Machine-learning estimates for real and hypothetical materials (not calculations).

According to ML-r²SCAN+U+rVV10 and HSE06, BeRe2O8 in C2/m has an electronic part of the relative permittivity (εel) of 3.18.

According to ML-r²SCAN, Mg3Bi2Mo2O12 in R-3c has an ε∞ (r2SCAN) of 4.04.

According to ML-HSE06, triclinic CuTl2F12 in P-1 has an electronic part of the relative permittivity (εel) of 2.86.

At the ML-r²SCAN level, monoclinic K4Tl2S2O11 in P2_1 shows an ε∞ (r2SCAN) of 2.92.

According to ML-r²SCAN, Be2Cd2Se3S in I-42d has an ε∞ (r2SCAN) of 5.89.

At the ML-r²SCAN+U level, SrNdMgTaO6 in Pc shows an electronic part of the relative permittivity (εel) of 4.09.

According to ML-HSE06, triclinic SiInF6 in P-1 has an electronic part of the relative permittivity (εel) of 2.21.

According to ML-r²SCAN, monoclinic Sr3Co3Si4Bi2H3O20 in P2_1 has an ε∞ (r2SCAN) of 3.64.

At the ML-r²SCAN level, triclinic InBi2ScO6 in P-1 shows an electronic part of the relative permittivity (εel) of 5.48.

According to ML-HSE06, triclinic V4Zn4Bi2O19 in P-1 has an electronic part of the relative permittivity (εel) of 4.11.

According to ML-HSE06, Pb2MgTeO6 in C2/m has an electronic part of the relative permittivity (εel) of 4.79.

According to ML-r²SCAN, hexagonal Cs7I5O2 in P-62m has an electronic part of the relative permittivity (εel) of 2.82.

At the ML-r²SCAN level, monoclinic Ba4Ca3MgSi4 in Pm shows an ε∞ (r2SCAN) of 14.5.

According to ML-r²SCAN, orthorhombic CaMnSiS4 in Cmcm has an ε∞ (r2SCAN) of 5.14.

At the ML-HSE06 level, Rb5Mn2Ag5O8 in Pmn21 shows an electronic part of the relative permittivity (εel) of 3.74.

At the ML-r²SCAN level, BaCdSn2Te4 in P4mm shows an ε∞ (r2SCAN) of 16.5.

According to ML-r²SCAN, hexagonal BaTiC3O9 in P-6c2 has an electronic part of the relative permittivity (εel) of 3.20.

According to ML-r²SCAN0, triclinic RbNbVSbO8 in P-1 has an electronic part of the relative permittivity (εel) of 3.28.

At the ML-HSE06, on the structure from r²SCAN level, triclinic SrCaMnTiO6 in P-1 shows an electronic part of the relative permittivity (εel) of 5.95.

At the ML-r²SCAN level, monoclinic SrSeO3 in P2_1/c shows an ε∞ (r2SCAN) of 3.15.

At the ML-r²SCAN+U and HSE06 level, Mn5Ge4O18 in P-421m shows an electronic part of the relative permittivity (εel) of 5.86.

At the ML-HSE06 level, triclinic Sc6FeBr10 in P-1 shows an electronic part of the relative permittivity (εel) of 5.33.

According to ML-HSE06, In7AuO12 in C2/c has an electronic part of the relative permittivity (εel) of 4.36.

At the ML-r²SCAN level, TlCu7Ho8O16 in P1 shows an ε∞ (r2SCAN) of 5.38.